rhombohedral K₇TeS₁₃ in R3m, No. 160
functional: ML-r2SCAN
mean electron effective mass: 4.0 electron masses

rhombohedral Zn₂SeTe in R3m, No. 160
functional: ML-r2SCAN
mean electron effective mass: 0.118 electron masses

triclinic C₁₂H₁₆NdNb₆NaS₃ in P1̄, No. 2
functional: ML-r2SCAN+rVV10
mean electron effective mass: 4.3 electron masses

orthorhombic CdBeTe₂ in Pmn2₁, No. 31
functional: ML-r2SCAN+rVV10
mean electron effective mass: 0.39 electron masses

trigonal Mg₃Mn₂ZrO₉ in P3̄m1, No. 164
functional: ML-r2SCAN+U
mean electron effective mass: 1.14 electron masses

triclinic C₁₄H₁₄ClB in P1̄, No. 2
functional: ML-r2SCAN+rVV10
mean electron effective mass: 5.1 electron masses

orthorhombic Mn₂SiTeF₆ in Fdd2, No. 43
functional: ML-r2SCAN+U
mean electron effective mass: 0.94 electron masses

monoclinic K₅Rb₂SbAs₂P₄ in C2/c, No. 15
functional: ML-r2SCAN+rVV10
mean electron effective mass: 0.86 electron masses

orthorhombic RbNaPdSb₂ in Cmcm, No. 63
functional: ML-r2SCAN+rVV10
mean electron effective mass: 0.47 electron masses

trigonal ScB₃S₆ in P3̄1c, No. 163
functional: ML-r2SCAN+rVV10
mean electron effective mass: 1.25 electron masses

monoclinic CsRbGdYS₄ in P2₁/c, No. 14
functional: ML-r2SCAN+rVV10
mean electron effective mass: 0.62 electron masses

monoclinic Rb₂Ba₃Cu₂Bi₂S₁₀ in C2/m, No. 12
functional: ML-r2SCAN+rVV10
mean electron effective mass: 1.89 electron masses

SrAg2SnS4 in I222
functional: ML-r2SCAN+rVV10
mean electron effective mass: 0.28 electron masses

hexagonal BaSnRuO₅ in P6̄m2, No. 187
functional: ML-r2SCAN
mean electron effective mass: 4.3 electron masses

orthorhombic CrMoO₆ in Amm2, No. 38
functional: ML-r2SCAN
mean electron effective mass: 1.52 electron masses

monoclinic C₄H₆BaN₆O₈As₂ in P2₁/c, No. 14
functional: ML-r2SCAN+rVV10
mean electron effective mass: 3.8 electron masses